Throughout this document, values are a machine-learned model's estimates of what the named functional would produce, not calculations or measurements. Some random noise has been added.

The defect-pair binding energy obtained with estimated HSE06 for the indium-on-W substitution next to substitutional sulfur on the Se site in 1L-WSe2 (remark: all defects neutral) is about 0.25 eV.
If you need the interfacial segregation energy (energy at the preferred interface site, taking the semiconductor interior as zero) for one palladium atom in an interstitial position placed at the Li-on-Si(100) interface (remark: an idealized interface), estimated r²SCAN gives -2.4 eV.
With estimated r²SCAN, the bulk-to-interface transfer energy (dopant energy at the best interface site minus that in the semiconductor) for antimony on a host lattice site located at the Si(100)/VRh boundary (remark: an idealized interface) is -0.83 eV.
The estimated r²SCAN functional places the solute segregation energy (energy with the dopant at its preferred interface site less that with it in the semiconductor) for the Fe_i defect where Yb3Ge5 meets Ge(111) (remark: an idealized interface) at -1.60 eV.
Estimated HSE06 puts the binding energy (positive if they attract) (between neutral defects) for the iron–aluminum complex (Fe_{i}–Al_{Si}) in zinc blende GeSi (an ordered alloy) at 1.1 eV.
Estimated HSE06 puts the binding energy (positive if they attract) (between neutral defects) for W on Ge's site next to interstitial Co in alpha-quartz GeO2 (P3121) at 3.0 eV.
